At the ML-PBEsol level, La2YB10O19 (C2) shows an electronic permittivity of 3.67. At the ML-r2SCAN level, CsYF4 (Pnma, no. 62) shows an electronic permittivity of 2.29. According to ML-HSE06+D3, Sc3Al5SnO14 (P1, no. 1) has an electronic permittivity of 3.50. According to ML-HSE06, Rb4RuF6 (R-3c) has an electronic permittivity of 2.20.